Within ML-RPBE, a tetragonal Ca2PrCo4Pt11(001) slab (No. 139) is found to have an O adsorption energy (RPBE) of 0.48 eV.
orthorhombic LaGd3O4Br4 (No. 38) was studied in ML-r2SCAN+rVV10, where its electron effective mass equals 8.5 m0.
Within ML-HSE06, trigonal Ba2SrTeO6 (No. 157) is found to have a high-frequency dielectric constant of 3.40.
orthorhombic RbAg4Cl7 (No. 71) was studied in ML-r2SCAN+rVV10, where its formation energy per atom equals -0.92 eV atom⁻¹.
an a-Zn0.8Si0.2O1.2 gate dielectric on 4H-SiC was studied in ML-r2SCAN with hybrid band edges (remark: a learned potential made the glass; this method failed a lab check), where its electron barrier height equals -0.98 eV.
Within ML-DD-RSH-CAM, a missing selenium atom (v_Se) in orthorhombic KLi2NbSe4 (No. 40) (remark: further charges may be stable) is found to have a trap level Et − Ev (+/0) of 2.31 eV.
Within ML-r2SCAN+rVV10 with HSE06 band edges, Lu2Si2O7(110) covered by AgInTe2(001) is found to have a valence-band offset (AgInTe2 minus Lu2Si2O7) of 2.98 eV.
orthorhombic Mg5BeSi16Ge3C18 (No. 44) was studied in ML-r2SCAN+rVV10, where its estimated bandgap equals 0.98 eV.
hexagonal Zr2PbB2 (No. 187) was studied in ML-HSE06, where its estimated bandgap equals 0.00 eV.
Within ML-r2SCAN+rVV10 with HSE06 band edges, NaTmS2(0001) covered by GdTaO4(001) (remark: 4f levels left out) is found to have a valence-band offset (GdTaO4 minus NaTmS2) of -4.39 eV.
Within ML-r2SCAN, Ti6NbPd5 (Immm) is found to have a modulus of elasticity in shear of 47.4 GPa.
Within ML-r2SCAN, Lu2AlF9 (P-3m1) (remark: without LO-TO splitting) is found to have a highest optical phonon frequency at Γ of 694 cm⁻¹.
hexagonal LiGdSb (No. 189) was studied in ML-PBEsol, where its bulk modulus B0 equals 56 GPa.
monoclinic SnSe3 (No. 5) was studied in ML-r2SCAN+rVV10, where its estimated bandgap equals 0.64 eV.
Within ML-HSE06, trigonal YZrSbSe6 (No. 163) is found to have an estimated bandgap of 0.61 eV.
the TaPd3/c-BN(110) metal-semiconductor junction was studied in ML-r2SCAN with HSE06 band edges (remark: this method failed a lab check), where its electron barrier height equals 2.90 eV.
Within ML-r2SCAN, an orthorhombic YSc2Al(114) slab (No. 71) is found to have a surface energy of 1.26 J/m^2.
ZnCuRh5Au5Se6 (P4/mmm) was studied in ML-r2SCAN+rVV10, where its formation energy per atom equals -0.20 eV atom⁻¹.
Within ML-r2SCAN, a single V ↔ Cr site swap in orthorhombic V3Cr3Si2 (No. 25) (charge: 0) is found to have a close anti-site pair energy of 0.14 eV.
hexagonal Ba9La2Ga4Si2Pt2 (No. 187) was studied in ML-r2SCAN, where its ρ(300 K) equals 200 μΩ cm.
Within ML-HSE06 + SOC, a CdMgTe (Cd fraction 0.5)/CdTe heterostructure, pseudomorphic on CdTe(001) (remark: this method failed a lab check) is found to have a valence-band offset (Cd0.5Mg0.5Te minus CdTe) of -0.32 eV.
Ba9Ca3Si3TeS17 (P-1) was studied in ML-r2SCAN, where its static εr equals 13.0.
a hexagonal Ba4Bi2O9(11-24) slab (No. 194) was studied in ML-r2SCAN, where its surface energy equals 0.73 J/m^2.
monoclinic Sr4Ca2SnHgAs6 (No. 8) was studied in ML-HSE06+D3, where its estimated bandgap equals 0.78 eV.
Within ML-HSE06, triclinic Ba2HfSb12Te3Se19 (No. 2) is found to have a high-frequency dielectric constant of 13.1.
Within ML-r2SCAN+rVV10, monolayer InSe on VTe2 is found to have an unrelaxed work of separation W_sep of 0.25 J/m^2.
an orthorhombic HfAlRe(211) slab (No. 74) was studied in ML-r2SCAN, where its electron work function equals 4.19 eV.
Al migration by the vacancy mechanism in ScAlAs2 (P-4m2) (charge: 3, path: the easiest) was studied in ML-r2SCAN+rVV10 on a learned potential's paths, where its activation barrier for hopping equals 1.07 eV.
Ni2In on β-Ga2O3(001) was studied in ML-r2SCAN with HSE06 band edges (remark: this method failed a lab check), where its electron barrier height equals 0.89 eV.
Within ML-r2SCAN+rVV10, monolayer SnO on TiSe2 is found to have an unrelaxed work of separation W_sep of 0.24 J/m^2.
Within ML-r2SCAN, monoclinic AuGaS2 (No. 9) is found to have a static εr of 9.4.
Within ML-r2SCAN+U on a learned potential's paths, oxygen vacancy (v_O) diffusion in orthorhombic ZnO2 (No. 62) (path: the easiest) is found to have an activation barrier for hopping of 1.08 eV.